Estimates for ideal, clean interfaces

[ML-r2SCAN+rVV10] δ-ZnCl2(100) grown on orthorhombic Sr3As4(010): W_sep = 1.06 J m-2